triclinic N12H10Br4 (P-1)
functional: ML-r2SCAN+rVV10
predicted E_g: 2.52 eV

single-layer tin monoxide/CuZn (110) interface
functional: ML-r2SCAN+rVV10
work of separation without relaxation: 0.91 J m⁻²